A fitted model's guesses for known or invented materials:

compound; symmetry; system; method; remark; result
orthorhombic Bi2CaFe2O8Sr; Fdd2; -; ML-r2SCAN+U; -; bulk modulus B0 93 GPa
monoclinic As7Cs8O24V; P2_1/c; -; ML-HSE06 hybrid DFT; -; estimated energy band gap 4.23 eV
triclinic Cd3P6Rb2Sn2Zn; P-1; temperature: 300; ML-r2SCAN+rVV10; -; r2SCAN-BTE orientationally averaged lattice thermal conductivity at 300 K in the isotopically pure limit 1.16 W/m·K
amorphous 87WO3·13GeO2; -; -; ML-r2SCAN+rVV10; a learned potential made the glass; ΔEf -2.16 eV/atom